Learned estimates of DFT results for possibly hypothetical materials.

| Compound | Space group | System | Method | Remark | Result |
|---|---|---|---|---|---|
| InxGa1−xAs (x = 0.5625)–GaAs1−xSbx (x = 0.625) heterointerface, strained to InP (001) | - | - | ML-HSE06 + spin-orbit coupling | this method failed a lab check | valence-band edge of In0.5625Ga0.4375As above that of GaAs0.375Sb0.625 -0.49 eV |
| YNbO3 | P3m1 | - | ML-HSE06 | - | electronic contribution to the dielectric constant 6.29 |
| Al2GeTe | #122 | - | ML-r2SCAN+rVV10 | - | K0 57 GPa |
| amorphous Ni55Pd32In7N6 | - | - | ML-r2SCAN | a learned potential made the glass; the modulus is about 15% above a fully relaxed glass's | Young's modulus 91 GPa |
| RuAl2(111) [Fddd] grown on Si2CN4(100) [Aea2] | - | - | ML-r2SCAN+rVV10 with HSE06 band edges | - | valence-band edge of RuAl2 above that of Si2CN4 3.11 eV |
| NdNbO4 | I41/a | interstitial O | ML-HSE06 | further charges may be stable; 4f levels left out | (1+/0) thermodynamic transition level above the valence band edge 0.93 eV |
| Zr2Ag on ZnO(0001) | - | - | ML-r2SCAN with HSE06 band edges | this method failed a lab check | ΦBn -0.34 eV |
| Au(001) in contact with CaO(001) | - | - | ML-r2SCAN+rVV10 | this method failed a lab check | interface separation energy 0.87 J/m² |
| ScZnZr | #63 | - | ML-r2SCAN | - | shear modulus G 45.3 GPa |
| MgxZn1−xO (x = 0.3125)–AlxGa1−xN (x = 0.0625) heterointerface, strained to GaN (0001) | - | - | ML-HSE06 + spin-orbit coupling | this method failed a lab check | conduction-band edge of Al0.0625Ga0.9375N above that of Mg0.3125Zn0.6875O -0.01 eV |
| 1L-GeSe on a NiSi2(111) electrode | - | - | ML-r2SCAN+rVV10 with HSE06 band edges | this method failed a lab check | ΦBn 1.02 eV |
| Mo | #217 | Cr in dilute solid solution | ML-r2SCAN | - | solution energy relative to the elemental solute 0.29 eV |
| O5Sc2Ti | #63 | - | ML-r2SCAN | without LO-TO splitting | highest optical phonon frequency at Γ 766 cm^-1 |
| Cu(111) in contact with YOF(0001) | - | - | ML-r2SCAN+rVV10 | this method failed a lab check | interface separation energy 0.46 J/m² |
| amorphous Si0.66Zr0.19Mg0.15O0.98N0.58 | - | - | ML-r2SCAN+rVV10 | a learned potential made the glass | formation energy -2.34 eV per atom |
| Au2Ge4In2MgSe2 | #129 | - | ML-r2SCAN+rVV10 | - | heat of formation -0.26 eV per atom |
| Li8ThS6 | R-3 | - | ML-HSE06 | - | predicted bandgap energy 4.13 eV |
| AgCuHgS4Si | #82 | N(S) | ML-r2SCAN with HSE06 band edges | further charges may be stable | (0/1-) thermodynamic transition level above the valence band edge 0.55 eV |
| Al2As4BeGe | #121 | Ge–As exchange defect, charge: 0 | ML-r2SCAN | - | close anti-site pair energy 1.01 eV |
| F-43m CdS(100) on F-43m GaP(100) | - | - | ML-r2SCAN+rVV10 | this method failed a lab check | work of separation per unit area 2.57 J/m² |
| P43212 ZnP2(001) on Ia-3 Sc2O3(100) | - | - | ML-r2SCAN+rVV10 with HSE06 band edges | - | valence-band edge of ZnP2 above that of Sc2O3 2.71 eV |
| β-Al1.5In0.25Ga0.25O3/β-Al1.25In0.25Ga0.5O3 on β-Al0.5Ga1.5O3(010) | - | - | an ML model of a dielectric-dependent hybrid + spin-orbit coupling | this method failed a lab check | conduction-band edge of β-Al1.25In0.25Ga0.5O3 above that of β-Al1.5In0.25Ga0.25O3 -0.24 eV |
| 1L-BiOBr on a Ta(111) electrode | - | - | ML-r2SCAN+rVV10 | - | unrelaxed interfacial cleavage energy 0.83 J/m² |
| AlAs1−xSbx (x = 0.3125)–Al0.8125Ga0.1875As0.8125P0.1875 heterointerface, strained to GaAs (001) | - | - | ML-HSE06 + spin-orbit coupling | this method failed a lab check | conduction-band edge of Al0.8125Ga0.1875As0.8125P0.1875 above that of AlAs0.6875Sb0.3125 0.06 eV |
| MgSe2Zn | #1 | - | ML-r2SCAN and r2SCAN+rVV10 | - | static dielectric constant κ 7.9 |
| Cu3Se2 on diamond(110) | - | - | ML-r2SCAN | - | interface energy per unit area 4.22 J/m² |
| 1L-PtSe2 on a ZrTe2 electrode | - | - | ML-r2SCAN+rVV10 with HSE06 band edges | this method failed a lab check | ΦBn 0.90 eV |
| Cu7Ga3Ni3RhZr6 | #123 | - | ML-r2SCAN | - | K0 150 GPa |
| S3Ti2 | #11 | - | ML-r2SCAN | without LO-TO splitting | highest optical phonon frequency at Γ 398 cm^-1 |
| Th4FeGe8W3 | Pm | - | ML-r2SCAN+rVV10 | - | predicted bandgap energy 0.00 eV |
| Si–Si1−xGex (x = 0.9375) heterointerface, strained to Si0.75Ge0.25 (001) | - | - | ML-HSE06 + spin-orbit coupling | this method failed a lab check | conduction-band edge of Si0.0625Ge0.9375 above that of Si 0.52 eV |
| LaYRu2Sn2 | Cm | - | ML-r2SCAN | - | K0 88 GPa |